# Predictions of a model fitted to DFT for real and hypothetical materials (not calculations)

Crystal, Space group, Theory, ΔHf [eV per atom]
MgNi4La2Si, "P-3m1, trigonal", ML-r²SCAN, -0.43
HfPtTeSe6, "P-31c, trigonal", ML-r²SCAN, -0.63
SbRbF6, "P-1, triclinic", ML-r²SCAN+U, -2.76
Ni2CaSr3, "C2/m, monoclinic", ML-r²SCAN+rVV10, 0.00